Surrogate-model predictions

According to estimated r2SCAN+rVV10, L12-ordered CuAu3(111) deposited on hexagonal Sr(0001) has a work of separation per unit area of 2.31 J/m2.

At the estimated r2SCAN+rVV10 level, cubic ScSe(100) deposited on monoclinic TaAs2(10-1) shows a work of separation per unit area of 1.4 J/m2.